Machine-learning estimates, not calculations

1. wurtzite aluminium nitride, Be(Al)-Ni(i): estimated HSE binding energy (positive if they attract) (between neutral defects) 2.92 eV